Surrogate-model predictions

At the ML-estimated r²SCAN+rVV10 level, the monoclinic Nb<sub>2</sub>Se(001)/hexagonal VB<sub>2</sub>(10-12) interface shows a separation work of 2.33 J/m2. According to ML-estimated r²SCAN+rVV10, the A15 W(110)/orthorhombic HfSi(001) interface has a separation work of 4.42 J/m2. According to ML-estimated r²SCAN+rVV10, the orthorhombic Pd<sub>3</sub>S(001)/cubic LaRh<sub>2</sub>(110) interface has a separation work of 3.72 J/m2. At the ML-estimated r²SCAN+rVV10 level, Imm2 Cu2GeTe3(010) on I-4 Zr3Te(101) shows a separation work of 2.37 J/m2. According to ML-estimated r²SCAN+rVV10, Im-3m Fe(110) on I4/mcm Ta2B(001) has a separation work of 5.09 J/m2. According to ML-estimated r²SCAN+rVV10, the cubic ZrRu(111)/monoclinic Ni<sub>3</sub>Sn<sub>4</sub>(100) interface has a separation work of 3.81 J/m2. At the ML-estimated r²SCAN+rVV10 level, the hexagonal close-packed Os(10-10)/orthorhombic Nb<sub>3</sub>B<sub>4</sub>(001) interface shows a separation work of 5.41 J/m2. According to ML-estimated r²SCAN+rVV10, the orthorhombic PtGe<sub>2</sub>(101)/cubic PbTe(100) interface (remark: this method failed a lab check: work of separation) has a separation work of 1.2 J/m2. According to ML-estimated r²SCAN+rVV10, the cubic KCl(100)/zircon TbVO<sub>4</sub>(110) interface has a separation work of 0.38 J/m2. According to ML-estimated r²SCAN+rVV10, the hexagonal Co(0001)/hexagonal YCu<sub>5</sub>(10-10) interface has a separation work of 3.25 J/m2. At the ML-estimated r²SCAN+rVV10 level, the hexagonal YB<sub>2</sub>(11-20)/B2 NdZn(110) interface shows a separation work of 2.29 J/m2. According to ML-estimated r²SCAN+rVV10, the α-NaFeO2-type KBiS<sub>2</sub>(10-14)/cubic ZnGa<sub>2</sub>O<sub>4</sub>(100) interface has a separation work of 0.95 J/m2. According to ML-estimated r²SCAN+rVV10, P4/nmm BaHfN2(001) on R-3m AgInO2(01-12) has a separation work of 1 J/m2. At the ML-estimated r²SCAN+rVV10 level, I4/mmm WSi2(001) on P63/mmc CuS(0001) shows a separation work of 2.19 J/m2. At the ML-estimated r²SCAN+rVV10 level, Cmce BaB2Se6(001) on R3m RbIO3(11-20) shows a separation work of 0.4 J/m2. According to ML-estimated r²SCAN+rVV10, the hexagonal AuSn(0001)/hexagonal TiB<sub>2</sub>(10-11) interface has a separation work of 2.37 J/m2. At the ML-estimated r²SCAN+rVV10 level, the hexagonal Zr<sub>5</sub>Si<sub>3</sub>(10-11)/hexagonal NbAu<sub>2</sub>(10-10) interface shows a separation work of 4.1 J/m2. According to ML-estimated r²SCAN+rVV10, Im-3m Nb(110) on R-3c LaAlO3(01-12) (remark: this method failed a lab check: work of separation) has a separation work of 1.71 J/m2. At the ML-estimated r²SCAN+rVV10 level, P-3m1 PtSe2(0001) on Pnma BiCuS2(001) (remark: this method failed a lab check: work of separation) shows a separation work of 0.47 J/m2. At the ML-estimated r²SCAN+rVV10 level, P21/m ZrTe3(001) on R-3m Y2C(0001) shows a separation work of 2.1 J/m2. At the ML-estimated r²SCAN+rVV10 level, the CuAu-I-type MnPt(101)/tetragonal Co<sub>2</sub>B(110) interface shows a separation work of 3.7 J/m2. At the ML-estimated r²SCAN+rVV10 level, the hexagonal Nb<sub>2</sub>AlC(0001)/NaCl-type GdSb(100) interface shows a separation work of 3.07 J/m2. According to ML-estimated r²SCAN+rVV10, the TiSi<sub>2</sub>(001) (Fddd)/tetragonal VNi<sub>3</sub>(112) interface has a separation work of 4.98 J/m2. At the ML-estimated r²SCAN+rVV10 level, Al(111) on a rhombohedral MoB2-structured MoB<sub>2</sub>(01−12) substrate (remark: this method has passed no lab check, and failed one on pairs that react) shows an ideal work of separation (W<sub>sep</sub>) of 3.03 J/m2. According to ML-estimated r²SCAN+rVV10, the hexagonal CdSe(0001)A/cubic CdS(111)A interface has a separation work of 1.13 J/m2. At the ML-estimated r²SCAN+rVV10 level, the rhombohedral CaCO<sub>3</sub>(10-11)/monoclinic HfZrO<sub>4</sub>(102) [ferroelectric hafnia (210)] interface shows a separation work of 1.34 J/m2. At the ML-estimated r²SCAN+rVV10 level, the orthorhombic Nb<sub>2</sub>C(100)/hexagonal WB<sub>2</sub>(10-12) interface shows a separation work of 4.44 J/m2. According to ML-estimated r²SCAN+rVV10, Pnma SrNbO3(010) on Fm-3m Pb(100) has a separation work of 1 J/m2. At the ML-estimated r²SCAN+rVV10 level, Pm-3n Mo3Si(110) on P4/mmm NbIr(101) shows a separation work of 4.55 J/m2. At the ML-estimated r²SCAN+rVV10 level, CuPd(110) on N-ended Ti3AlN(111) (antiperovskite structure) (remark: this method has passed no lab check, and failed one on pairs that react) shows an ideal work of separation (W<sub>sep</sub>) of 3.13 J/m2. At the ML-estimated r²SCAN+rVV10 level, the tetragonal Mo<sub>3</sub>B<sub>2</sub>(100)/β-BaCu<sub>4</sub>S<sub>3</sub>(021) interface (remark: this method failed a lab check: work of separation) shows a separation work of 2.39 J/m2. At the ML-estimated r²SCAN+rVV10 level, the hexagonal Re(0001)/cubic TiN(100) interface shows a separation work of 2.45 J/m2.